Estimated by a model fitted to DFT

Formula; Case; Functional; Remark; Result
wurtzite AlN; Ag atom occupying an Al site paired with interstitial N; ML-predicted HSE06; shallow levels aren't counted; location of ε(-3/-5) above the valence band edge 5.57 eV
4H-SiC; As at a C site next to Sn replacing a C atom; surrogate HSE06; -; binding energy with pair and constituents neutral -0.35 eV